Machine-learning estimates, not calculations

{"formula": "theta-Al2O3", "sg": "C2/m", "case": "C on Al's site next to Cd on Al's site", "xc": "estimated HSE", "remark": "shallow levels aren't counted", "(1+/0) CTL below the CBM [eV]": 5.64}
{"formula": "ferroelectric orthorhombic HfO2", "case": "Co-Ti pair (Co_i–Ti_Hf)", "xc": "ML-HSE", "remark": "shallow levels aren't counted", "(2+/1+) CTL below the CBM [eV]": 3.27}
{"formula": "hafnium zirconium oxide (HfZrO4)", "sg": "#7", "case": "Mn-Li pair (Mn_i–Li_i), an ordered alloy", "xc": "surrogate HSE", "remark": "shallow levels aren't counted", "(5+/4+) CTL below the CBM [eV]": 4.2}
{"formula": "β-Si3N4", "sg": "P63/m", "case": "Be on Si's site next to Si on N's site", "xc": "ML-predicted HSE", "remark": "shallow levels aren't counted", "(3+/2+) CTL below the CBM [eV]": 4.73}